Within ML-HSE06, ordered Ba₀.₇₅Sr₀.₂₅Cl₂ (Pm) is found to have an estimated bandgap of 6.50 eV.
Se₈Ta₅ (Pmma) was studied in ML-HSE06, where its estimated bandgap equals 0.00 eV.
Within ML-HSE06, F₆H₆O₂Ti (P321) is found to have an estimated bandgap of 7.04 eV.
Within ML-GW (G₀W₀@r²SCAN), As₂O₁₂SrTa₂Zn (P312) is found to have an estimated bandgap of 5.43 eV.
Ca₃Fe₂LaO₈ (R32) was studied in ML-HSE06, where its estimated bandgap equals 0.04 eV.
Rb5MgCu2Bi2Sb (P21/c) was studied in ML-HSE06, where its estimated bandgap equals 1.46 eV.
PtCrO4 (Cmmm) was studied in ML-HSE06, where its estimated bandgap equals 0.04 eV.
Within ML-HSE06, BeSiAsP (P-1) is found to have an estimated bandgap of 1.64 eV.
TlCaTeI (R3m) was studied in ML-HSE06, where its estimated bandgap equals 2.69 eV.
Within ML-DD-r²SCANH with spin-orbit coupling, BaHgO₂ (P6₃mc) is found to have an estimated bandgap of 4.69 eV.
O₆SnTiZr (P4₂nm) was studied in ML-HSE06, where its estimated bandgap equals 3.76 eV.
As₃Ga₈N₂P₃ (P-43m) was studied in ML-HSE06, where its estimated bandgap equals 0.24 eV.
CuInRh₄Si (I-4) was studied in ML-HSE06+D3, where its estimated bandgap equals 0.00 eV.
Ca₃Ge₄Mn₂O₁₄ (C2) was studied in ML-HSE06, where its estimated bandgap equals 3.08 eV.
Hg₃S₂Se (Cc) was studied in ML-HSEsol, where its estimated bandgap equals 0.15 eV.
K4Rb4Ag4Br3F9 (Aea2) was studied in ML-HSE06, where its estimated bandgap equals 3.28 eV.
NdInO3 (R3c) was studied in ML-HSE06 (remark: 4f levels left out), where its estimated bandgap equals 4.25 eV.
Within ML-HSE06, SrCdAsF (P4/nmm) is found to have an estimated bandgap of 1.69 eV.
Sn2Ta3O10 (P21/m) was studied in ML-HSE06, where its estimated bandgap equals 0.62 eV.
TiVO₄F·Na₂O (P1) was studied in ML-HSE06, where its estimated bandgap equals 4.21 eV.
AgCuS₂Sb₂Te₂ (Pm) was studied in ML-HSEsol, where its estimated bandgap equals 0.66 eV.
Er₆I₁₀Ir (P-1) was studied in ML-HSE06 (remark: 4f levels left out), where its estimated bandgap equals 0.48 eV.
ordered OsTe₀.₇₅S₁.₂₅ (R3) was studied in ML-HSE06, where its estimated bandgap equals 0.57 eV.
LaP₆Sc₅ (C2/m) was studied in ML-HSE06, where its estimated bandgap equals 0.00 eV.
Within ML-DD-RSH-CAM with spin-orbit coupling, Be₂Mg₃Te₅ (I-4m2) is found to have an estimated bandgap of 3.06 eV.
Within ML-HSE06, Cr₂O₁₂Si₃ (C2/c) is found to have an estimated bandgap of 2.88 eV.
PdRu₄Se₈ (F-43m) was studied in ML-HSE06, where its estimated bandgap equals 0.00 eV.
Within ML-HSE06, BaCrHfO₆ (P-1) is found to have an estimated bandgap of 3.35 eV.
EuO₆Pa₂ (Immm) was studied in ML-HSE06, where its estimated bandgap equals 0.07 eV.
At₄InN₃O₃Zr₄ (Pmm2) was studied in ML-HSE06, where its estimated bandgap equals 1.31 eV.
PtPbBrF8 (R-3) was studied in ML-HSE06, where its estimated bandgap equals 1.20 eV.
Cl₅H₃K₄MgNa₂ (C2/c) was studied in ML-HSE06, where its estimated bandgap equals 5.57 eV.